Machine-learning estimates, not calculations

R-3m Bi2Te3(0001) on Fm-3m Na2O(111) | surrogate r²SCAN+rVV10 | W_sep 0.33 J/m^2
cubic ScPt(110)/hexagonal GaN(11-20) | surrogate r²SCAN+rVV10 (remark: this method failed a lab check: work of separation) | W_sep 3.24 J/m^2
cubic Al(100)/monoclinic XeF4(10-2) | surrogate r²SCAN+rVV10 (remark: this method failed a lab check: work of separation) | W_sep 5.34 J/m^2
Pm-3m RuAl(100) on P-3m1 Sb2Te(0001) | surrogate r²SCAN+rVV10 | W_sep 3.45 J/m^2